Estimates, from a fitted model

Columns: ML-estimated Young modulus [GPa]; ML-estimated highest Raman-active frequency [cm⁻¹]; ML-estimated melting temperature T_m [K]
Ti1.017Al1.8919Co0.0191Fe0.072: 188 370 1644
C2Ge0.1Si0.9Ti3: 335 680 2500
YbS2H (R-3m): 65 1300 1221
Ti2Ta8C9N: 489 770 3319
In5Au6 (C2/c): 62 160 700
Li0.2O0.8: 52 1200 461
Er2CN2O2: 90 2000 2063
Ti3InBN: 259 710 2093